Neither calculated nor measured, every value below is a machine-learned model's estimate of what the named method would find. Some random noise has been added.

The short answer is that the ML-DFT (r2SCAN) segregation energy (best interface site versus semiconductor bulk, negative values favour pile-up) for the Ga-on-Si substitution at the boundary between Si(001) and a film of TiNi₂Ga (relaxed from COD 1522461) (remark: an idealized interface) is -0.7 eV.
Based on ML-hybrid DFT (HSE06), the Eb (neutral defects, energy released on pairing) for a pair made of interstitial Co and Si-site Zr in zinc-blende SiGe (F-43m, an ordered alloy) is estimated at about 1.7 eV.
Turning to interstitial Mn next to interstitial Ni in rutile GeO2 (P42/mnm), the ML-hybrid DFT (HSE06) binding energy for neutral defects (isolated defects minus complex) amounts to 1.1 eV.
When Zn on Ge's site next to interstitial Cr in diamond-cubic Ge (Fd-3m) is treated with ML-hybrid DFT (HSE06), the pairing energy (energy cost of separating the pair) for neutral defects is 1.8 eV.
For a film of Zn(0001) on NbB(111) (CrB structure) with 12.1 atoms of B per square nanometre at the interface (remark: this method has passed no lab check, and failed one on pairs that react), ML-r²SCAN+rVV10 gives the relaxed work of separation as 1.9 J m⁻².
Applied to the Ta_Ti–Ruᵢ complex in rutile (TiO₂), ML-hybrid DFT (HSE06) gives the Eb (energy cost of separating the pair) for neutral defects as 0.14 eV.
We report the ML-DFT (r2SCAN) impurity-modified work of separation for Rh(111) deposited over 14.0 atoms of Si per square nanometre on In₂O₃(0001) (corundum structure) (remark: not checked against measurements) as 1.5 J m⁻².
Within ML-hybrid DFT (HSE06), the binding energy for neutral defects (isolated defects minus complex) for a titanium–tantalum defect pair (Ti(i)–Ta(Ge)) in diamond-cubic germanium comes to 1.49 eV.
The binding energy (positive if they attract) (between neutral defects) obtained with ML-hybrid DFT (HSE06) for C on O's site next to In on Mg's site in MgO (Fm-3m) is 5.6 eV.
If ML-r²SCAN+rVV10 is used for Ga(010) on TiSi(001) (FeB structure) with 11.0 B atoms per square nanometre where the two meet (remark: this method has passed no lab check, and failed one on pairs that react), the resulting relaxed separation work (lower of the values for leaving the impurity on the film or on the substrate) is 1.8 J m⁻².
Method: ML-hybrid DFT (HSE06); property: binding energy (drop in energy from two distant neutral defects to one neutral pair); structure: In substituting for Te and a single Ru adatom on neighbouring sites in monolayer MoTe₂; value: 1.4 eV.
Density functional theory with ML-hybrid DFT (HSE06) puts the binding energy for neutral defects (positive if bound) for As on Ge's site next to Hf on Ge's site in zinc-blende SiGe (F-43m, an ordered alloy) at 0.3 eV.
